formula & symmetry & case & theory & E$_{mig}$ [eV] \\
\hline
Tb2Co2In & Cmmm & Tb migration by the vacancy mechanism, path: the easiest & ML-r2SCAN on a learned potential's paths & 1.10 \\
TeSO4 & P-1 & O migration by the vacancy mechanism, charge: 2, path: the easiest & ML-HSE06 on a learned potential's paths & 0.57 \\